Surrogate-model predictions

With ML-HSE06, we obtain for an iron interstitial beside an arsenic atom occupying a germanium site in quartz-type GeO2 (remark: shallow levels aren't counted) a E(+1/0) − E_VBM of 3.79 eV.
Calculations on interstitial Fe next to interstitial N in alpha-Al2O3 (space group R-3c) with surrogate HSE06 (remark: shallow levels aren't counted) yield a transition level above valence band (+3/+2) of 1.67 eV.
Calculations on a nearest-neighbor pair of Re at a Zr site and a Ge atom occupying a Zr site in zircon (ZrSiO4) with ML-predicted HSE06 (remark: shallow levels aren't counted) yield a ε(0/-1) − E_V of 4.5 eV.
Calculations on the N-on-O substitution next to one Na atom in an interstitial position in bixbyite Y2O3 with ML-predicted HSE06 (remark: shallow levels aren't counted) yield a ε(+5/+3) above the valence band maximum of 1.08 eV.